Task: estimate the ML-r²SCAN+rVV10 result for R-3m Ba3As2O8(01-12) with an I41/amd Mo2N(001) overlayer (remark: this method failed a lab check).
Answer: ideal work of separation (W_sep) 1.02 J/m2

Q: What does ML-r²SCAN+rVV10 give for P-6m2 InSe(0001) with an I41/amd YSi2(103) overlayer (remark: this method failed a lab check)?
A: The ideal work of separation (W_sep) is 0.34 J/m2.

Q: What does ML-r²SCAN+rVV10 give for P-6m2 TaN(10-10) with a R-3m RbLuS2(10-14) overlayer (remark: this method failed a lab check)?
A: The ideal work of separation (W_sep) is 0.73 J/m2.

Task: estimate the ML-r²SCAN+rVV10 result for Pmc21 AlGaN2(110) [wurtzite (10-10)] with a Cmcm HfGe2(010) overlayer (remark: this method failed a lab check).
Answer: ideal work of separation (W_sep) 2.42 J/m2

Q: What does ML-r²SCAN+rVV10 give for P63mc AlN(11-20) with a Pm-3n Nb3Sn(110) overlayer, lattice match 2 (remark: this method failed a lab check)?
A: The ideal work of separation (W_sep) is 3.00 J/m2.

Task: estimate the ML-r²SCAN+rVV10 result for P42/ncm AuBr(001) with a Pnnm RuP2(010) overlayer (remark: this method failed a lab check).
Answer: ideal work of separation (W_sep) 0.24 J/m2

Q: What does ML-r²SCAN+rVV10 give for P-3m1 Pr2O2Se(0001) with a Fm-3m Pt(111) overlayer (remark: this method failed a lab check)?
A: The ideal work of separation (W_sep) is 1.55 J/m2.

Q: What does ML-r²SCAN+rVV10 give for Cmcm LaRh(010) on Pm-3m LaPd3(100) (remark: this method failed a lab check)?
A: The ideal work of separation (W_sep) is 2.95 J/m2.

Task: estimate the ML-r²SCAN+rVV10 result for I-42d AgAlTe2(101) with a P42/mnm RuO2(110) overlayer (remark: this method failed a lab check).
Answer: ideal work of separation (W_sep) 1.33 J/m2

Q: What does ML-r²SCAN+rVV10 give for I4/mmm MoSi2(110) with a R-3m Ba2NF(0001) overlayer, lattice match 4 (remark: this method failed a lab check)?
A: The ideal work of separation (W_sep) is 1.05 J/m2.

Task: estimate the ML-r²SCAN+rVV10 result for P63/mmc Zr(0001) on Fm-3m GeTe(110) (remark: this method failed a lab check).
Answer: ideal work of separation (W_sep) 2.64 J/m2

Q: What does ML-r²SCAN+rVV10 give for F-43m AlAs(110) with a P63/mmc Mg(0001) overlayer (remark: this method failed a lab check)?
A: The ideal work of separation (W_sep) is 0.90 J/m2.